# Neural-network predictions for known or invented materials

## monoclinic BaMgVF6 (space group C2/c)
ML-r2SCAN+U and HSE06 results
static k value: 6.8

## triclinic MgGeV2O6 (space group P1)
ML-r2SCAN+U and HSE06 results
static k value: 13.2

## orthorhombic GaAl2P3 (space group Imm2)
ML-HSEsol results
static k value: 9.8

## Ag2SiS3 (space group Cc)
ML-r2SCAN meta-GGA results
static k value: 9.5

## trigonal Ba2SnO3 (space group P-3m1)
ML-r2SCAN meta-GGA results
static k value: 20.1

## orthorhombic KAlBr4 (space group Pnna)
ML-r2SCAN and r2SCAN+rVV10 results
static k value: 5.02

## Pb2B5O9Br (space group R3m)
ML-r2SCANh results
static k value: 14.5

## rhombohedral Ac6Hf3Te5O10 (space group R-3)
ML-r2SCAN meta-GGA results
static k value: 20.7

## tetragonal NiFeAlO4 (space group P4_122)
ML-r2SCAN+U and HSE06 results
static k value: 10.8

## Ga4GeSb2S (space group P1)
ML-r2SCAN and r2SCAN+rVV10 results
static k value: 16.5

## orthorhombic Cs3KRb2Re6O24 (space group C222_1)
ML-r2SCAN meta-GGA results
static k value: 5.53

## monoclinic Li4CrGeO6 (space group C2)
ML-r2SCAN+U and HSE06 results
static k value: 17.6

## tetragonal Mg30NiCoO32 (space group P4/mmm)
ML-r2SCAN+U and HSE06 results
static k value: 9.5

## orthorhombic BaScCuO3 (space group Pnma)
ML-r2SCAN and r2SCAN+rVV10 results
static k value: 16.4

## tetragonal ordered Ti0.5Hf0.5O2 (space group P-42_1m)
ML-HSE06 hybrid DFT results
static k value: 120

## tetragonal Ba5Te4O (space group I-4m2)
ML-r2SCAN and r2SCAN+rVV10 results
static k value: 14.3

## tetragonal ordered Hf0.5Ti0.5InAs5PbO12 (space group P4_2/mmc)
ML-r2SCAN meta-GGA results
static k value: 16.1

## ZrNb2WMoO13 (space group Pm)
ML-r2SCAN0 results
static k value: 22.4

## cubic Tl3NbSe4 (space group I-43m)
ML-HSEsol results
static k value: 19.0

## rhombohedral Li2NiO2 (space group R-3m)
ML-r2SCAN+U and HSE06 results
static k value: 9.3

## orthorhombic Mg3GeSe4 (space group Pmm2)
ML-r2SCAN and r2SCAN+rVV10 results
static k value: 22.2

## SrCuScO3 (space group Cmcm)
ML-r2SCAN meta-GGA results
static k value: 16.2

## monoclinic FeAs4 (space group P2_1/c)
ML-HSE06+D3 results
static k value: 22.8

## monoclinic Pb3Ga2S6 (space group C2/m)
ML-r2SCAN meta-GGA results
static k value: 40.4